Machine-learning estimates, not calculations

Compound	Theory	Remark	W_sep [J m⁻²]
Te(10-10) (P3121) covered by Nb2GaC(10-10) (P63/mmc)	ML-r2SCAN+rVV10	this method failed a lab check: work of separation	1.52
Ga2O3(01-12) (R-3c) covered by PrMg(110) (Pm-3m)	ML-r2SCAN+rVV10	this method failed a lab check: work of separation	2.35
FeP2(101) (Pnnm) covered by Si3Ge(110) (P-4m2) [diamond structure (100)]	ML-r2SCAN+rVV10	-	2.74
Pm-3m TbMg(100) on Cmcm La3TaO7(001)	ML-r2SCAN+rVV10	this method failed a lab check: work of separation	2.08
CuGaS2(110) (I-42d) covered by V3B4(001) (Immm)	ML-r2SCAN+rVV10	this method failed a lab check: work of separation	2.51
I4/mmm Dy2O2Te(101) on R-3m Sb2Te3(0001)	ML-r2SCAN+rVV10	-	0.43
Rb2S5(001) (P212121) covered by HfN(100) (Fm-3m)	ML-r2SCAN+rVV10	this method failed a lab check: work of separation	2.17
HfSiO4(110) (I41/amd) covered by TlF3(010) (Pnma)	ML-r2SCAN+rVV10	-	1.27
Pm-3n W(110) on Pnma TiB(001)	ML-r2SCAN+rVV10	-	5.44
Zr(0001) on PbO(001) (litharge structure)	ML-r2SCAN+rVV10	this method failed a lab check: a work of adhesion's change between two substrates	0.94
CaMg2Bi2(0001) (P-3m1) covered by CuBr(111)A (F-43m)	ML-r2SCAN+rVV10	-	0.76
SrCaSn(100) (Pnma) covered by Rh(111) (Fm-3m)	ML-r2SCAN+rVV10	this method failed a lab check: work of separation	2.01